| formula | theory | remark | static dielectric constant |
|---|---|---|---|
| amorphous Al0.51Hf0.19Si0.16Nb0.14O1.81 | ML-r²SCAN | a learned potential made the glass | 11 |